Machine-learning estimates, not calculations

Fd3̄m ScNi₂(100) on top of Imm2 SrSi₆N₈(100) by ML-r²SCAN+rVV10 (remark: this method failed a lab check: work of separation) => W_sep 3.67 J/m^2
Pm-3m YMg(100) on P63/mmc Ru(0001) by ML-r²SCAN+rVV10 => W_sep 3.49 J/m^2
Fm3̄m Co₂MnAl(110) on top of Fm3̄m AgBr(110) by ML-r²SCAN+rVV10 (remark: this method failed a lab check: work of separation) => W_sep 1.55 J/m^2
Pm3̄m ScPt(110) on top of F4̄3m ZnS(110) by ML-r²SCAN+rVV10 (remark: this method failed a lab check: work of separation) => W_sep 1.33 J/m^2
P6/mmm YCu₅(101̄0) on top of C2/m As₂Te₃(001) by ML-r²SCAN+rVV10 (remark: this method failed a lab check: work of separation) => W_sep 2.2 J/m^2
I4/mcm Zr₂Ni(110) on top of Fm3̄m HoS(100) by ML-r²SCAN+rVV10 => W_sep 2.11 J/m^2
Pnma Co2Si(101) on Im-3m V(110) by ML-r²SCAN+rVV10 => W_sep 5.62 J/m^2
I4₁md TaP(101) on top of Fm3̄m NdSb(100) by ML-r²SCAN+rVV10 => W_sep 1.77 J/m^2